Estimated by a model fitted to DFT

Calculations on Ge migration by the interstitial mechanism in BN (F-43m) (zinc-blende, charge -2) with surrogate HSE06 yield a diffusion barrier of 2.42 eV.
With ML-r2SCAN, we obtain for interstitially diffusing Mo in charge state +3 in In0.5Ga0.5As, with In and Ga in alternate (001) planes (the real alloy is mostly random) a migration enthalpy of 1.22 eV.
Calculations on mobile interstitial Pd in the +2 charge state in HfO2 (monoclinic) with ML-predicted r2SCAN yield a migration barrier of 3.71 eV.
Calculations on F(i) in rock-salt TiC with ML-estimated r2SCAN yield a migration enthalpy of 2.72 eV.
With estimated r2SCAN meta-GGA, we obtain for vanadium migration by the vacancy mechanism in SiC (F-43m) (3C, on C's site, paired with a vacancy of C, charge 0) a migration barrier of 5.04 eV.
With estimated HSE06, we obtain for vacancy-assisted O on Te sites (with V_Te) with charge 0 in zinc-blende CdTe a migration barrier of 1.75 eV.
With ML-predicted r2SCAN, we obtain for vacancy-mediated Zn_Zr (V_Zr partner) in ZrN (rock-salt) a migration energy of 3.4 eV.
With surrogate r2SCAN, we obtain for Ba_i, q = +2 in rhombohedral LiTaO3 a migration enthalpy of 2 eV.
Calculations on the interstitial N atom [-1] in Sc2O3 (Ia-3) (bixbyite) with ML-predicted HSE06 yield a kinetic barrier to long-range diffusion of 1.65 eV.
Calculations on the -1 state of B atom at an interstitial site in garnet Y3Al5O12 with estimated r2SCAN yield a migration barrier of 1.33 eV.
Calculations on Ta_i [+5] in ZrSiO4 (zircon-type) with ML-r2SCAN yield a migration barrier of 1.15 eV.
Calculations on the Sn interstitial [+2] in YOF (R-3m) (rhombohedral) with estimated r2SCAN yield a migration barrier of 1.84 eV.
Calculations on interstitial Pd atoms with charge 0 in Ga2O3 (β-phase) with ML-HSE06 yield a diffusion barrier of 0.36 eV.
With ML-predicted HSE06, we obtain for the +3 state of Ru in interstitial configuration in bixbyite In2O3 a migration barrier of 1.64 eV.
With estimated r2SCAN, we obtain for the I_P–V_P complex in charge state -1 in GaP (zinc-blende) an energy barrier for diffusion (excluding formation) of 3.15 eV.
With ML-predicted r2SCAN, we obtain for Cd migration by the vacancy mechanism in SnO2 (P42/mnm) (rutile, on Sn's site, paired with a vacancy of Sn, charge -6) a migration barrier of 2.07 eV.
With surrogate r2SCAN, we obtain for P(i), q = +5 in MgO (rock-salt) a rate-limiting migration barrier of 3.23 eV.
Calculations on the Be_B–V_B complex with charge -4 in BAs (zinc-blende) with surrogate r2SCAN yield an activation energy for migration of 3.3 eV.
Calculations on Sb atom at an interstitial site with charge -1 in AlAs (zinc-blende) with surrogate HSE06 yield a rate-limiting migration barrier of 0.93 eV.
With surrogate r2SCAN, we obtain for Mo on the Si site paired with a Si vacancy in C54 TiSi2 a diffusion barrier of 1.6 eV.
Calculations on Ag-site Ga with an adjacent Ag vacancy in Ag (fcc) with ML-estimated r2SCAN yield a kinetic barrier to long-range diffusion of 0.57 eV.
With estimated r2SCAN, we obtain for Pd_i [+1] in zinc-blende ZnS a kinetic barrier to long-range diffusion of 0.32 eV.
Calculations on diffusing Cr interstitials in the +1 charge state in BeO (P63mc) (wurtzite) with ML-estimated r2SCAN yield a migration barrier of 1.47 eV.
Calculations on the Ru_Ni–V_Ni complex in Ni (fcc) with ML-r2SCAN yield a rate-limiting migration barrier of 1.36 eV.
With ML-r2SCAN, we obtain for mobile interstitial Re, q = +2 in ZrO2 (monoclinic) a diffusion barrier of 3.09 eV.
With ML-r2SCAN, we obtain for migration of interstitial germanium in Si3N4 (P63/m) (β-phase, charge +1) a migration barrier of 0.11 eV.
With surrogate r2SCAN, we obtain for vacancy-mediated Ga_Ni (V_Ni partner) in NiSi (Pnma) (orthorhombic) a kinetic barrier to long-range diffusion of 2.48 eV.
Calculations on the +2 state of Si interstitial in Cu2O (Pn-3m) (cuprite) with surrogate HSE06 yield a hopping barrier for long-range diffusion of 0.81 eV.
Calculations on Cl_N–V_N pair carrying total charge +1 in Si2N2O (Cmc21) (orthorhombic) with estimated HSE06 yield a long-range migration barrier of 4.88 eV.
With ML-predicted r2SCAN, we obtain for mobile interstitial Al [+1] in InP (F-43m) (zinc-blende) a migration barrier of 1.25 eV.
With estimated r2SCAN, we obtain for interstitially diffusing Ru in charge state +2 in ZnSe (F-43m) (zinc-blende) a migration barrier of 1.08 eV.
With ML-r2SCAN, we obtain for interstitial Ni atoms [+1] in C (diamond-cubic) a diffusion barrier of 0.92 eV.